| crystal | symmetry | case | functional | remark | result |
|---|---|---|---|---|---|
| K5Ba3Bi4Hf4Se24 | No. 215 | neutral Se-site vacancy (V_Se), Se-rich chemical potentials | ML-r²SCAN | - | defect formation energy -0.27 eV |
| Cu6TaNbSe8 | No. 216 | H interstitial (H_i) | ML-HSE | further charges may be stable | donor level (+/0) above E_v 0.98 eV |
| amorphous Si57Mg34Al9 oxide | - | - | ML-r²SCAN | a learned potential made the glass | predicted E_gap (incl. tail states) 4.34 eV |
| KNbO3/PbHf0.5Ge0.5O3 heterojunction, strained to NdScO3 (001) | - | - | an ML model of a dielectric-dependent hybrid with spin–orbit coupling | this method failed a lab check | valence band discontinuity ΔE_v (positive if higher in KNbO3) -0.65 eV |
| WIr3 on F-terminated diamond(001) | - | - | ML-r²SCAN with HSE06 band edges | this method failed a lab check | Schottky barrier to the conduction band 1.60 eV |
| Sn3AsTe4 | No. 44 | (010) surface | ML-r²SCAN+rVV10 | - | E_vac − E_F 4.48 eV |
| AgAlTeSe | No. 9 | - | ML-r²SCAN | - | predicted bandgap 1.68 eV |
| TiN(001)/BaSO4(001) interface | - | - | ML-r²SCAN+rVV10 with HSE06 band edges | - | Schottky barrier to the conduction band 2.44 eV |
| Ba2CaUS6 | No. 14 | (12-1) surface | ML-r²SCAN+rVV10 | - | γ_surf 0.69 J/m2 |
| Cs3FeS3 | No. 64 | T/K = 300 | ML-r²SCAN+rVV10 | - | lattice thermal conductivity κ_l in the absence of isotopic disorder 0.49 W/m-K |
| RaV2O6 | P3121 | - | ML-HSE | - | high-frequency dielectric constant ε_∞ 3.52 |
| Li2ZrTa6C6Se3 | No. 12 | - | ML-r²SCAN | - | formation enthalpy -0.87 eV/atom |